Machine-learning estimates, not calculations

| Formula | Functional | Remark | Work of separation [J/m²] |
|---|---|---|---|
| Ti3InN(111) deposited on Al(110) | estimated r²SCAN+rVV10 | - | 2.9 |
| tetragonal ZrO2(100) deposited on TlCl(100) | estimated r²SCAN+rVV10 | - | 0.3 |
| Ru(0001) deposited on Mo3Ga(100) | estimated r²SCAN+rVV10 | - | 4.9 |
| ZrGe2(010) deposited on WC(10-10) | estimated r²SCAN+rVV10 | - | 3.6 |
| Pnma TlF3(010) on Fm-3m NiO(100) | estimated r²SCAN+rVV10 | - | 1.5 |
| Ti2GaC(0001) deposited on HoTl(110) | estimated r²SCAN+rVV10 | - | 3.1 |
| TiRe(100) deposited on YGe(111) | estimated r²SCAN+rVV10 | - | 3.4 |
| Au(111) deposited on Sr2Ta2O7(010) | estimated r²SCAN+rVV10 | this method failed a lab check: work of separation | 0.6 |
| I4/mmm MoSi2(110) on P6/mmm YCu5(0001) | estimated r²SCAN+rVV10 | - | 3.6 |
| OsP2(001) deposited on MgAl2O4(111) | estimated r²SCAN+rVV10 | - | 2 |
| TaSi2(0001) deposited on BaTiF6(11-20) | estimated r²SCAN+rVV10 | this method failed a lab check: work of separation | 0.8 |
| P3121 GeO2(10-11) on Pca21 HfO2(110) | estimated r²SCAN+rVV10 | - | 2 |
| Nb3Sn(110) deposited on cubic ZnS(110) | estimated r²SCAN+rVV10 | this method failed a lab check: work of separation | 2.6 |
| TiSi2(010) (Cmcm) deposited on Ba3As14(010) | estimated r²SCAN+rVV10 | this method failed a lab check: work of separation | 1.5 |
| IrO2(110) deposited on Sb2Te(0001) | estimated r²SCAN+rVV10 | - | 1.3 |
| Im-3m Nb(110) on R-3m NaInSe2(01-12) | estimated r²SCAN+rVV10 | this method failed a lab check: work of separation | 2.1 |
| InGaAs2(100) [zincblende (110)] deposited on RuSe2(100) | estimated r²SCAN+rVV10 | - | 1.1 |
| SrSe(100) deposited on SiS2(010) | estimated r²SCAN+rVV10 | - | 0.2 |
| Cr3Si(111) deposited on AlN(0001)A | estimated r²SCAN+rVV10 | this method failed a lab check: work of separation | 4.3 |
| NiSb2(101) deposited on Li(100) | estimated r²SCAN+rVV10 | - | 1.8 |
| F-43m NiMnSb(111) on P6/mmm LaZn5(10-10) | estimated r²SCAN+rVV10 | - | 2.7 |
| Pt2Ge(10-10) deposited on Sr2SnS4(100) | estimated r²SCAN+rVV10 | this method failed a lab check: work of separation | 0.8 |
| Si(110) deposited on BiFeO3(11-20) | estimated r²SCAN+rVV10 | - | 2.4 |
| VIr3(100) deposited on FeNi3(100) | estimated r²SCAN+rVV10 | - | 5.7 |